Estimated by a model fitted to DFT

| crystal | symmetry | case | functional | remark | result |
|---|---|---|---|---|---|
| 4H-silicon carbide | P63mc | complex formed by the vanadium interstitial and the Mn interstitial | ML-hybrid DFT (HSE06) | - | complex binding energy (energy cost of separating the pair) for Fermi energy at the valence band edge -1.47 eV |
| m-hafnium oxide | - | W-Ta pair (WHf–TaHf) | ML-predicted hybrid DFT (HSE06) | shallow levels aren't counted | charge-state transition level (−/2−) referenced to the VBM 5.34 eV |